Machine-learning estimates, not calculations

ML-estimated HSE06 predicts that a beryllium interstitial beside substitutional oxygen on the carbon sublattice in C (Fd-3m) (remark: shallow levels aren't counted) has a +1/0 charge-state transition energy above the VBM of 2.1 eV.